# Machine-learning estimates for possibly hypothetical materials (not first-principles results)

Yb₆In₂Sb₂Se₅ (No. 166) was studied in ML-r2SCAN+rVV10, where its bulk modulus equals 54 GPa.

double-layer InOBr was studied in ML-r2SCAN+rVV10 (remark: this method failed a lab check), where its work of separation equals 0.214 J/m².

Ag₆HgSc₆S₁₃ (No. 148) was studied in ML-r2SCAN, where its formation energy equals -1.30 eV per atom.

the Ca₂Rh₃Si (0001) surface (No. 166) was studied in ML-r2SCAN, where its work function equals 2.60 eV.

Within ML-r2SCAN, LiV₆₃N₆₄ (No. 225) is found to have a formation energy of -1.19 eV per atom.

Within ML-r2SCAN+rVV10, amorphous Se₀.₅₂Te₀.₃₃W₀.₁₅ (remark: a learned potential made the glass) is found to have a Young's modulus of 20.3 GPa.

Ba₄ZrNpIr₂O₁₂ (No. 8) (at 300 K) was studied in ML-r2SCAN, where its isotopically pure lattice thermal conductivity equals 3.6 W/(m K).

The La–P antisite pair in P₅La₈ (No. 160) (charge: 0) was studied in ML-r2SCAN, where its energy to exchange two nearby atoms equals 4.15 eV.

Within ML-r2SCAN, Th₂Nb₆Ni₃Sb₅C₂ (No. 72) is found to have a bulk modulus of 148 GPa.

the silicon(001)–RhPb interface was studied in ML-r2SCAN, where its interface energy equals -0.52 J/m².

Within ML-r2SCAN, crystalline Hf3MoN4 on amorphous Al2O3 with 2 O/nm² between them (remark: a learned potential made the glass) is found to have a unrelaxed work of separation of 3.93 J/m².

Within ML-PBEsol, CaNi₂Sn₂ (No. 12) is found to have a shear modulus of 33.2 GPa.

Na₅WSbSe₂O₆ (No. 15) was studied in ML-r2SCAN, where its formation energy equals -1.77 eV per atom.

Ta5Si3 (P63/mcm) was studied in ML-r2SCAN, where its phonon-limited resistivity at 300 K equals 72 μΩ cm.

Within an ML model of a dielectric-dependent hybrid+SOC, the interface of β-(Al₀.₇₅In₀.₂₅)₂O₃ with β-Al₀.₅In₀.₅GaO₃ (substrate: β-Al₁.₂₅In₀.₂₅Ga₀.₅O₃(−201)) (remark: this method failed a lab check) is found to have an electron barrier from the first layer into the second of -0.89 eV.

Mn₄GaSi₁₃W₅ (No. 99) was studied in ML-PBEsol, where its phonon-limited resistivity at 300 K equals 32.8 μΩ cm.

Li₂MnF₆ (No. 146) was studied in ML-r2SCAN+U, where its hole mass equals 13.6 m_e.

Within ML-HSE06, amorphous Sb₀.₇Ge₀.₁₆Si₀.₁₄ (remark: a learned potential made the glass) is found to have a predicted gap without tail states of 1.31 eV.

amorphous Zr₀.₄₇Ti₀.₃₈Nb₀.₁₅O₂.₀₈ was studied in ML-r2SCAN+rVV10 (remark: a learned potential made the glass), where its formation energy equals -3.40 eV/atom.

amorphous Si₀.₅₇P₀.₂₄Al₀.₁₉O₂.₀₂ was studied in ML-r2SCAN+rVV10 (remark: a learned potential made the glass), where its density equals 2.32 g/cm³.

Within ML-r2SCAN+rVV10 with HSE06 band edges, tantalum diantimonide (001) (C2/m)/calcium metaantimonate (10-11) (P-31m) (remark: this method failed a lab check) is found to have an electron barrier of 0.47 eV.

K₂LiInF₆ (No. 2) (temperature: 300) was studied in ML-r2SCAN, where its mean lattice thermal conductivity with one isotope of each element at 300 K by the Boltzmann equation in r2SCAN equals 0.99 W/(m K).

the interface of aluminum antimonide with HgMgSe (Hg content 31.25%) (substrate: GaSb(001)) was studied in ML-HSE06+SOC (remark: this method failed a lab check), where its hole barrier from the first layer into the second equals 1.33 eV.

the HgCdO₂(100) (C2/m)/titanium dioxide (110) (P4₂/mnm) interface was studied in ML-r2SCAN+rVV10 with HSE06 band edges, where its valence offset (film less substrate) equals 0.62 eV.